ML-r2SCAN+rVV10 with HSE06 band edges gives a Si vacancy in BeIn₂Si₅S₁₂ in No. 1 (remark: further charges may be stable) a charge-state transition level (0/-) referenced to the VBM of 1.11 eV.
ML-DD-RSH-CAM gives Se-site O in MgZnTeSe in No. 160 (remark: further charges may be stable) a charge-state transition level (0/-) referenced to the VBM of 2.46 eV.
ML-HSE06 gives interstitial Pm in Pm3Al5O12 in Pmna (remark: further charges may be stable; 4f levels left out) a charge-state transition level (0/-) referenced to the VBM of 5.88 eV.
ML-r2SCAN with HSE06 band edges gives antisite N on the Si sublattice in Si₃N₄ in No. 159 (remark: further charges may be stable) a charge-state transition level (0/-) referenced to the VBM of 2.82 eV.
ML-r2SCAN with HSE06 band edges gives Si-site Ni in Mg₂SiO₄ in No. 62 (remark: further charges may be stable) a charge-state transition level (0/-) referenced to the VBM of 2.54 eV.
ML-DD-RSH-CAM predicts that a P vacancy in ZnAlSiP₃ in No. 8 (remark: further charges may be stable) has a charge-state transition level (0/-) referenced to the VBM of 1.26 eV.
ML-r2SCAN+rVV10 with HSE06 band edges predicts that vanadium on a lattice site in Te in No. 152 (remark: further charges may be stable) has a charge-state transition level (0/-) referenced to the VBM of 0.23 eV.
ML-r2SCAN with HSE06 band edges gives Ge-site In in BaGeO₃ in No. 15 (remark: further charges may be stable) a charge-state transition level (0/-) referenced to the VBM of 1.84 eV.